Estimates from a network trained on simulations for known or invented materials (not first-principles results):

Compound  Theory  Remark  Unrelaxed work of separation [J/m²]
a-ZrO2 with a Ni3Al overlayer  ML-r²SCAN  a learned potential made the glass  2.04
a-Al2O3 with a crystalline Sc overlayer, interfacial oxygen 4.5 nm⁻²  ML-r²SCAN  a learned potential made the glass  3.57
a-ZrO2 with an AuCa overlayer  ML-r²SCAN  a learned potential made the glass  2.45
a-Al2O3 with a crystalline Ni3Al overlayer  ML-r²SCAN  a learned potential made the glass  1.51
a-SiO2 with a MoHf overlayer  ML-r²SCAN  a learned potential made the glass  2.82
a-Al2O3 with a TlNb overlayer  ML-r²SCAN  a learned potential made the glass  0.40
a-Al2O3 with a BiCr overlayer  ML-r²SCAN  a learned potential made the glass  0.16
a-HfSiO4 with an Ir3Re overlayer  ML-r²SCAN  a learned potential made the glass  1.00
a-HfSiO4 with a Tl3Ru overlayer, interfacial oxygen 7 nm⁻²  ML-r²SCAN  a learned potential made the glass  1.46
a-SiO2 with an Ir3Ba overlayer  ML-r²SCAN  a learned potential made the glass  1.35
Ca3Ir on amorphous SiO2  ML-r²SCAN  a learned potential made the glass  2.44
a-Al2O3 with a MnTi overlayer  ML-r²SCAN  a learned potential made the glass  3.31
largely disordered Sr3Ir on amorphous SiO2  ML-r²SCAN  a learned potential made the glass  2.88
a-ZrO2 with a crystalline Hf3TaC4 overlayer  ML-r²SCAN  a learned potential made the glass  2.15
a-HfSiO4 with a crystalline BeCr overlayer  ML-r²SCAN  a learned potential made the glass  2.05
a-Al2O3 with a largely disordered Ru3Hf overlayer  ML-r²SCAN  a learned potential made the glass  3.28